1. BiOBr(001) [P4/nmm] deposited on RuP2(010) [Pnnm]: ML-r²SCAN+rVV10 with HSE06 band edges hole barrier from BiOBr into RuP2 -1.89 eV
2. tetragonal Ba3Ga2O6 (No. 115): ML-r²SCAN low-frequency dielectric constant 16.1